Crystal	Symmetry	Method	Result
Zr5Co4	Im-3	ML-r²SCAN	ω$_{p}$ 2.12 eV
Co$_{3}$CuAl$_{4}$	R3, no. 146	ML-r²SCAN	ω$_{p}$ 2.12 eV
CuMg	Fd-3m	ML-r²SCAN	ω$_{p}$ 8.20 eV
Y2GeSi3	Imm2	ML-r²SCAN	ω$_{p}$ 5.12 eV
Ir3Zn	I4/mmm	ML-r²SCAN	ω$_{p}$ 4.28 eV
Mg$_{3}$Sc$_{3}$Cu$_{2}$Ni$_{2}$Pd$_{2}$	P$\bar{3}$m1, no. 164	ML-r²SCAN	ω$_{p}$ 4.94 eV
Sr$_{2}$TeRh$_{7}$Sn$_{2}$	R$\bar{3}$m, no. 166	ML-r²SCAN	ω$_{p}$ 2.82 eV
Mn$_{9}$Ga$_{7}$	P4mm, no. 99	ML-r²SCAN	ω$_{p}$ 2.77 eV
Mo$_{2}$GePt$_{8}$	C2/m, no. 12	ML-r²SCAN	ω$_{p}$ 2.87 eV
Zn$_{3}$Pt$_{4}$In	Immm, no. 71	ML-r²SCAN	ω$_{p}$ 6.84 eV
Hf$_{4}$Ta$_{2}$Fe$_{2}$Co$_{3}$Ge	Fm$\bar{3}$m, no. 225	ML-r²SCAN	ω$_{p}$ 2.26 eV
FeOTe	R3m, no. 160	ML-r2SCAN+rVV10	ω$_{p}$ 4.20 eV
Zr5AgSnGe2	Pmm2	ML-r²SCAN	ω$_{p}$ 2.82 eV
Ti$_{3}$W$_{2}$B$_{4}$	P$\bar{6}$m2, no. 187	ML-r²SCAN	ω$_{p}$ 3.68 eV
Cu6Bi2As5P15Pd2	Pm	ML-r²SCAN	ω$_{p}$ 1.93 eV
Y$_{6}$Hf$_{12}$Ga$_{4}$N$_{9}$	C2/m, no. 12	ML-r²SCAN	ω$_{p}$ 2.36 eV
Pd$_{3}$Rh$_{2}$Cu$_{3}$	Immm, no. 71	ML-r²SCAN	ω$_{p}$ 4.58 eV
Mg$_{2}$Ru$_{5}$AlP$_{2}$	P4/mbm, no. 127	ML-r²SCAN	ω$_{p}$ 3.73 eV
CrMn$_{2}$AlC	P4/mmm, no. 123	ML-r²SCAN	ω$_{p}$ 2.71 eV
Cu$_{2}$HgSnS$_{4}$	I$\bar{4}$, no. 82	ML-r2SCAN+rVV10	ω$_{p}$ 0.73 eV
Mo2TeSeS2	P3m1	ML-r2SCAN+rVV10	ω$_{p}$ 0.53 eV
Hf$_{14}$Mg$_{8}$Ir$_{2}$Rh$_{7}$Au$_{8}$	Pmm2, no. 25	ML-r²SCAN	ω$_{p}$ 2.80 eV
TiPd$_{4}$Pt	Cmme, no. 67	ML-r²SCAN	ω$_{p}$ 4.06 eV
Ba$_{3}$Zr$_{12}$Nb$_{2}$Al$_{16}$Cu$_{9}$	P6$_{3}$mc, no. 186	ML-r2SCAN, from the Fermi surface	directionally averaged Drude plasma energy 1.69 eV
Zr$_{18}$Ti$_{8}$Ni$_{9}$Ir$_{15}$Pd$_{18}$	Immm, no. 71	ML-r²SCAN	ω$_{p}$ 2.36 eV
Mn$_{4}$AlAg$_{9}$Se$_{14}$	R$\bar{3}$m, no. 166	ML-r²SCAN	ω$_{p}$ 1.84 eV
FeCr$_{2}$IrO$_{8}$	Cmmm, no. 65	ML-r2SCAN+U	ω$_{p}$ 1.47 eV
Bi$_{5}$Ni$_{2}$O$_{12}$	C2/m, no. 12	ML-r2SCAN, from the Fermi surface	directionally averaged Drude plasma energy 1.11 eV
MgZr5In6	C2/m	ML-r²SCAN	plasma energy ħω_p (r2SCAN) 3.39 eV
CaZrSi$_{5}$Tc$_{2}$Ir$_{4}$	Immm, no. 71	ML-r²SCAN	ω$_{p}$ 3.23 eV
TiFeCoIn	F$\bar{4}$3m, no. 216	ML-r²SCAN	ω$_{p}$ 2.38 eV
ScPtRuAu	Pmmm	ML-r²SCAN	ω$_{p}$ 4.81 eV